Predictions of a model fitted to DFT for possibly hypothetical materials (not simulated directly):

[ML-GW (G0W0 from HSE06)] CaSiC2 (space group #14): predicted band-gap energy = 2.1 eV